| Compound | Space group | Functional | Cohesive energy [eV per atom] |
|---|---|---|---|
| CaBe3O4 | I-42m | ML-r2SCAN+rVV10 | 6.09 |
| CaMoN2 | P21/m | ML-r2SCAN meta-GGA | 5.25 |
| Al$_{2}$Ru$_{6}$S | P$\bar{3}$m1, #164 | ML-r2SCAN meta-GGA | 5.58 |
| K2TlNpBr6 | R3 | ML-r2SCAN+rVV10 | 3.51 |
| Ti$_{4}$NbZn$_{12}$B$_{3}$Au$_{4}$ | P4/mmm, #123 | ML-r2SCAN meta-GGA | 3.41 |
| GaSiPS | P3m1 | ML-r2SCAN+rVV10 | 4.08 |
| La5Ga2Te2 | Cmce | ML-r2SCAN meta-GGA | 4.51 |
| Y$_{3}$RuAg$_{2}$ | P4/mmm, #123 | ML-r2SCAN meta-GGA | 4.45 |
| Co$_{2}$OBrF | Cmme, #67 | ML-r2SCAN meta-GGA | 4.02 |
| Pd$_{2}$CuHg | Amm2, #38 | ML-r2SCAN meta-GGA | 3.29 |
| Na$_{2}$HTeSeO$_{5}$F$_{3}$ | P2$_{1}$/c, #14 | ML-r2SCAN meta-GGA | 3.66 |
| In4I8Cl3F | Pmc21 | ML-r2SCAN meta-GGA | 2.47 |